Estimates, from a fitted model

ML-estimated bandgap [eV]:
Lu0.38Tb0.62VO4 | 3.56
PbMgLi₂O₄ | 2.94
GaSe0.13S0.87 | 2.54
HB₂S₆ | 3.03
CdSnSb2 | 0.09
Cu0.01Bi1.94In0.06S3 | 1.19
SrIn9Co2Sb3P8 | 0.64
InNaTe₃O₈ (space group P-1, No. 2) | 3.98
CdZr₂S₂N₂ | 2.01
Pr0.2Yb0.8FeO3 | 2.09
K₃PO₄ (space group Cccm, No. 66) | 6.20
Fe₅Sc₃O₁₂ | 1.97
La₀.₈Sm₀.₂In₃S₆ | 1.23
CrV₂NaO₇ | 1.98
HgNaPS₄ (space group I-4, No. 82) | 2.96
HgYb₂O₀.₆S₃.₄ | 2.16